Estimates for ideal, clean interfaces

We ran estimated r2SCAN+rVV10 on orthorhombic Cu₂GeTe₃(121)/cubic ZnAl₂O₄(111) (remark: this method failed a lab check: work of separation) and found that its work of separation is 1.4 J/m².

We ran estimated r2SCAN+rVV10 on tetragonal Y₂BiO₂(001)/face-centered cubic Rh(110) and found that its work of separation is 3.41 J/m².

When I4/m Nb5Se4(100) on Pm-3m YB6(110) is calculated with estimated r2SCAN+rVV10, the work of separation is 1.15 J/m².

When P6/mmm YGa2(10-11) on Fm-3m LiBr(100) is calculated with estimated r2SCAN+rVV10 (remark: this method failed a lab check: work of separation), the work of separation is 0.39 J/m².

We ran estimated r2SCAN+rVV10 on trigonal Ta₂C(101̄0)/cubic Xe(100) (remark: this method failed a lab check: work of separation) and found that its work of separation is 0.28 J/m².

We ran estimated r2SCAN+rVV10 on Fm-3m Ir(110) on I4/mcm Hf2Ge(101) and found that its work of separation is 5.07 J/m².

We ran estimated r2SCAN+rVV10 on cubic BaO(100)/cubic RuTe₂(100) and found that its work of separation is 0.42 J/m².

When Pm-3m TiRe(110) on P-6m2 TaN(10-10) is calculated with estimated r2SCAN+rVV10, the work of separation is 3.95 J/m².